Zr on Cs's site in CsAgO (I4/mmm) was studied in ML-r²SCAN+rVV10 with HSE06 band edges (remark: further charges may be stable), where its ε(0/+1) − E_v equals 2.34 eV.

Within ML-DD-RSH-CAM, antisite As on the Ca sublattice in CaAs₂Se₄ (Pc, no. 7) (remark: further charges may be stable) is found to have an ε(0/+1) − E_v of 1.09 eV.

A K interstitial in K₃As (potassium arsenide) (P6₃/mmc, no. 194) was studied in ML-HSE06 hybrid DFT (remark: further charges may be stable), where its ε(0/+1) − E_v equals 0.75 eV.

Antisite Be on the Ca sublattice in Ca₅BeO₆ (C2/m, no. 12) was studied in ML-r²SCAN with HSE06 band edges (remark: further charges may be stable), where its ε(0/+1) − E_v equals 1.03 eV.